Estimated by a model fitted to DFT

The silver-vacancy pair (Ag_{Al}–V_{Al}) in wurtzite AlN was studied in ML-estimated HSE06 hybrid DFT, where its E_b (neutral defects, > 0 is attractive) equals 1.41 eV. Within estimated HSE06 hybrid DFT, the phosphorus-carbon pair (P_{O}–C_{i}) in Cu2O (Pn-3m, no. 224) is found to have an E_b (P_{O}[0] + C_{i}[+1] → (P_{O}–C_{i})[+1], > 0 is attractive) of 2.31 eV. Within surrogate HSE06 hybrid DFT, the germanium-antimony pair (Ge_{Si}–Sb_{C}) in 3C-SiC (F-43m, no. 216) is found to have an E_b (Ge_{Si}[0] + Sb_{C}[+1] → (Ge_{Si}–Sb_{C})[+1], > 0 is attractive) of -0.18 eV. Sb on In's site next to Si on O's site in bixbyite In2O3 (Ia-3) was studied in ML-estimated HSE06 hybrid DFT, where its E_b (Fermi level in the middle of the gap, > 0 is attractive) equals -1.93 eV. Within surrogate HSE06 hybrid DFT, interstitial C next to interstitial Li in zinc-blende CdTe (F-43m) is found to have an E_b (Fermi level at the conduction band minimum, > 0 is attractive) of 0.36 eV. The fluorine-sodium pair (F_{O}–Na_{i}) in zircon-type HfSiO4 was studied in ML-HSE06 hybrid DFT, where its E_b (F_{O}[-1] + Na_{i}[+1] → (F_{O}–Na_{i})[0], > 0 is attractive) equals 1.04 eV. Within ML-estimated HSE06 hybrid DFT, the gallium-phosphorus pair (Ga_{Si}–P_{O}) in alpha-quartz SiO2 (P3_221, no. 154) is found to have an E_b (Ga_{Si}[0] + P_{O}[+2] → (Ga_{Si}–P_{O})[+2], > 0 is attractive) of 4.63 eV. Within estimated HSE06 hybrid DFT, the copper-oxygen pair (Cu_{i}–O_{i}) in zincblende SiGe (compositionally ordered alloy) is found to have an E_b (neutral defects, > 0 is attractive) of 0.32 eV. The titanium-vacancy pair (Ti_{In}–V_{In}) in zincblende InP was studied in ML-predicted HSE06 hybrid DFT, where its E_b (neutral defects, > 0 is attractive) equals 0.96 eV. Within surrogate HSE06 hybrid DFT, the indium-potassium pair (In_{Ga}–K_{i}) in wurtzite GaN is found to have an E_b (Fermi level in the middle of the gap, > 0 is attractive) of 0.08 eV. The chlorine-magnesium pair (Cl_{C}–Mg_{C}) in cubic diamond (C) was studied in estimated HSE06 hybrid DFT, where its E_b (Cl_{C}[+1] + Mg_{C}[-2] → (Cl_{C}–Mg_{C})[-1], > 0 is attractive) equals 4.81 eV. Si on Ge's site next to interstitial Fe in diamond-cubic Ge (Fd-3m) was studied in estimated HSE06 hybrid DFT, where its E_b (Si_{Ge}[0] + Fe_{i}[0] → (Si_{Ge}–Fe_{i})[0], > 0 is attractive) equals 0.09 eV. The potassium-manganese pair (K_{i}–Mn_{i}) in 2H-WS2 (P6_3/mmc, no. 194) was studied in ML-predicted HSE06 hybrid DFT, where its E_b (K_{i}[+1] + Mn_{i}[+1] → (K_{i}–Mn_{i})[+2], > 0 is attractive) equals -0.24 eV. The gold-zinc pair (Au_{Si}–Zn_{Si}) in diamond cubic Si was studied in ML-estimated HSE06 hybrid DFT, where its E_b (Au_{Si}[0] + Zn_{Si}[0] → (Au_{Si}–Zn_{Si})[0], > 0 is attractive) equals 1.68 eV. The strontium-manganese pair (Sr_{Hf}–Mn_{i}) in HfZrO4 (Pc, no. 7) (compositionally ordered alloy) was studied in ML-estimated HSE06 hybrid DFT, where its E_b (Sr_{Hf}[-2] + Mn_{i}[-1] → (Sr_{Hf}–Mn_{i})[-3], > 0 is attractive) equals 0.01 eV. Within ML-predicted HSE06 hybrid DFT, the selenium-silicon pair (Se_{P}–Si_{P}) in cubic GaP is found to have an E_b (neutral defects, > 0 is attractive) of 2.56 eV. Within estimated HSE06 hybrid DFT, interstitial C next to interstitial Cu in MgO (Fm-3m) is found to have an E_b (Fermi level at the conduction band minimum, > 0 is attractive) of 0.85 eV. Within surrogate HSE06 hybrid DFT, the barium-fluorine pair (Ba_{Zr}–F_{i}) in monoclinic ZrO2 (P2_1/c, no. 14) is found to have an E_b (neutral defects, > 0 is attractive) of 1.53 eV. The lithium-silicon pair (Li_{Ga}–Si_{Ga}) in InGaZnO4 (P2/m, no. 10) (compositionally ordered alloy) was studied in ML-predicted HSE06 hybrid DFT, where its E_b (Li_{Ga}[0] + Si_{Ga}[+1] → (Li_{Ga}–Si_{Ga})[+1], > 0 is attractive) equals 0.46 eV. Within ML-predicted HSE06 hybrid DFT, the lutetium-sulfur pair (Lu_{Al}–S_{O}) in rhombohedral perovskite LaAlO3 is found to have an E_b (Fermi level at the valence band maximum, > 0 is attractive) of 0.32 eV. The nitrogen-rhenium pair (N_{Se}–Re_{W}) in 2H-WSe2 was studied in ML-predicted HSE06 hybrid DFT, where its E_b (N_{Se}[-1] + Re_{W}[+1] → (N_{Se}–Re_{W})[0], > 0 is attractive) equals 0.42 eV. Within ML-estimated HSE06 hybrid DFT, the arsenic-vacancy pair (As_{Si}–V_{Si}) in β-Si3N4 is found to have an E_b (Fermi level at the conduction band minimum, > 0 is attractive) of -1.92 eV. The arsenic-tantalum pair (As_{O}–Ta_{Hf}) in o-HfO2 (Pca2_1, no. 29) was studied in surrogate HSE06 hybrid DFT, where its E_b (As_{O}[-1] + Ta_{Hf}[-3] → (As_{O}–Ta_{Hf})[-4], > 0 is attractive) equals 0.47 eV. The chromium-copper pair (Cr_{i}–Cu_{i}) in theta-Al2O3 was studied in surrogate HSE06 hybrid DFT, where its E_b (Cr_{i}[0] + Cu_{i}[0] → (Cr_{i}–Cu_{i})[0], > 0 is attractive) equals 1.31 eV. The antimony-selenium pair (Sb_{B}–Se_{N}) in c-BN was studied in ML-HSE06 hybrid DFT, where its E_b (Sb_{B}[-1] + Se_{N}[+1] → (Sb_{B}–Se_{N})[0], > 0 is attractive) equals 1.67 eV. The carbon-carbon pair (C_{i}–C_{i}) in rutile TiO2 (P4_2/mnm, no. 136) was studied in ML-HSE06 hybrid DFT, where its E_b (neutral defects, > 0 is attractive) equals 2.02 eV. The tin-lithium pair (Sn_{Zn}–Li_{i}) in wurtzite ZnO was studied in ML-predicted HSE06 hybrid DFT, where its E_b (Fermi level at the conduction band minimum, > 0 is attractive) equals 0.06 eV. Be on Ge's site next to N on O's site in alpha-quartz GeO2 (P3121) was studied in ML-estimated HSE06 hybrid DFT, where its E_b (neutral defects, > 0 is attractive) equals 2.25 eV. The arsenic-sulfur pair (As_{Sr}–S_{O}) in antiferrodistortive SrTiO3 was studied in ML-predicted HSE06 hybrid DFT, where its E_b (Fermi level at the conduction band minimum, > 0 is attractive) equals 0.79 eV. The fluorine-copper pair (F_{O}–Cu_{i}) in tetragonal rutile SnO2 was studied in ML-estimated HSE06 hybrid DFT, where its E_b (neutral defects, > 0 is attractive) equals -0.11 eV. The carbon-lutetium pair (C_{As}–Lu_{Ga}) in CuAu-type InGaAs2 (compositionally ordered alloy) was studied in ML-estimated HSE06 hybrid DFT, where its E_b (C_{As}[-1] + Lu_{Ga}[0] → (C_{As}–Lu_{Ga})[-1], > 0 is attractive) equals 0.26 eV. Within ML-HSE06 hybrid DFT, the silver-chlorine pair (Ag_{Ca}–Cl_{i}) in fluorite CaF2 is found to have an E_b (Ag_{Ca}[-1] + Cl_{i}[+1] → (Ag_{Ca}–Cl_{i})[0], > 0 is attractive) of 1.28 eV.